All results below come from a machine-learned surrogate that estimates what the named method would give; none is a calculation or measurement. Some random noise has been added.

For a system consisting of an interstitial Cr atom added to a cluster of three Se substituted next to a vacancy in Ge, the ML-HSE06 interstitial trapping energy (energy before capture minus energy after, neutral charge states throughout) is about 1.6 eV.
Our ML-HSE06 estimate of the interstitial-to-cluster binding energy for an extra Zn atom between lattice sites trapped by a monovacancy with four Sn substituted in its first shell in diamond-cubic Ge (Fd-3m) (remark: all defects neutral) is 2.3 eV.
Using ML-HSE06, we find that the total binding energy (fully separated minus clustered, neutral charge states throughout) for a cluster of one Be and one Sn substituted next to a vacancy in germanium (Ge) is about 1.3 eV.
Checked the ML-HSE06 E_b (neutral defects, energy released on pairing) for an O substitutional on Ge complexed with a Zr substitutional on Ge (OGe–ZrGe) in zinc-blende SiGe (ordered mixed crystal) and got about 1.76 eV.
In the case of the Co_i defect trapped by the vacancy-centred BV cluster in Si, the trapping energy (energy released when the neutral cluster binds one more neutral interstitial) from ML-HSE06 is about 4.07 eV.
[ML-HSE06] The binding energy E$_{b}$ (neutral pair from neutral constituents, positive if bound) for Be on Ge's site next to interstitial Hf in zinc-blende SiGe (F-43m, an ordered alloy) is about 2.6 eV.
For a vacancy decorated with two B on adjacent substitutional sites in diamond-cubic germanium (Fd-3m, cubic) with an extra Ni atom between lattice sites attached, the incremental binding energy (separate cluster and interstitial minus the combined complex, all neutral) expected from ML-HSE06 is 3.15 eV.
With exchange and correlation described by ML-HSE06, the binding energy (positive if they attract) (between neutral defects) for the iron–ruthenium complex (Fe(Si)–Ru(i)) in zinc-blende SiGe (#216, ordered arrangement of the alloy atoms) is 1.90 eV.
The ML-HSE06 number for the association energy (positive = bound) for neutral defects of Zn on Ge's site next to interstitial vanadium in zinc-blende SiGe (F-43m, an ordered alloy) is 2.2 eV.
Checked the ML-HSE06 pairing energy (isolated defects minus complex) for neutral defects for tantalum replacing silicon complexed with boron at an interstitial site in zinc-blende Si0.5Ge0.5 (F-43m, compositionally ordered alloy) and got about 1.97 eV.
